Surrogate-model predictions for possibly hypothetical materials.

triclinic C6H7Cl2N (P-1) / ML-r2SCAN+rVV10 / m_e*: 4.3 m₀
hexagonal ordered GaSe0.5S0.5 (P-6m2) / ML-r2SCAN+rVV10 / m_e*: 0.38 m₀
orthorhombic manganese tin molybdenum oxide (Mn2SnMo2O10) (Immm) / ML-r2SCAN+U+rVV10 / m_e*: 2.53 m₀
rhombohedral KY3Cr2O14H6 (R-3m) / ML-r²SCAN / m_e*: 9.2 m₀
SrCa3Ba2O6 (Cm) / ML-r²SCAN / m_e*: 0.66 m₀
monoclinic HfNa2As2S6 (C2/m) / ML-r²SCAN / m_e*: 0.75 m₀
C11H12F2O4 (C2) / ML-r2SCAN+rVV10 / m_e*: 6.4 m₀
monoclinic zinc gallium niobium oxide (ZnGa2NbO6) (C2/c) / ML-r2SCAN+U / m_e*: 3.8 m₀
rhombohedral NiMgCsAtO6 (R3m) / ML-r2SCAN+U / m_e*: 0.62 m₀
Tl2PtSi2S6 (P-3) / ML-r2SCAN+rVV10 / m_e*: 0.93 m₀
SrBeSnMoO6 (R3) / ML-r²SCAN / m_e*: 3.4 m₀
triclinic copper cobalt gallium oxide (Cu2CoGaO4) (P-1) / ML-r2SCAN+U / m_e*: 1.18 m₀
Ta3Al2Ag4Ge3F31 (P1) / ML-r²SCAN / m_e*: 11.2 m₀
cubic cadmium beryllium sulfide (Cd3BeS4) (P-43m) / ML-r2SCAN+rVV10, without spin-orbit coupling, over all directions / m_e*: 0.219 m₀
monoclinic yttrium bismuth scandium oxide (YBi3Sc4O12) (Pm) / ML-r2SCAN+U / m_e*: 0.84 m₀
orthorhombic rubidium barium scandium sulfide (RbBaScS3) (Cmcm) / ML-r²SCAN / m_e*: 0.89 m₀
orthorhombic lithium actinium palladium oxide (LiAc4PdO8) (Cmmm) / ML-r²SCAN / m_e*: 3.4 m₀
monoclinic NdH3Si3O6 (P21) / ML-r²SCAN / m_e*: 2.01 m₀
AgBeVO4 (Pnma) / ML-r²SCAN / m_e*: 4.2 m₀
monoclinic YSCl (P21/c) / ML-r2SCAN+rVV10 / m_e*: 1.28 m₀
hexagonal CePO4 (P6222) / ML-r²SCAN / m_e*: 38 m₀
C12H8Ca2O6 (P21/c) / ML-r2SCAN+rVV10 / m_e*: 5.1 m₀
FeAu2LuO6 (Pbcm) / ML-r2SCAN+U / m_e*: 2.19 m₀
orthorhombic BiAl2Ra3I3O6 (Cmcm) / ML-r2SCAN+rVV10 / m_e*: 1.45 m₀